## LiC (011) grown on BaSnO3 (100)
ML-r²SCAN+rVV10 with HSE06 band edges results
conduction offset (film less substrate): 2.07 eV

## Fm-3m K2SnCl6(110) on Cmce LaOS(201)
ML-r²SCAN+rVV10 with HSE06 band edges results
conduction offset (film less substrate): -2.02 eV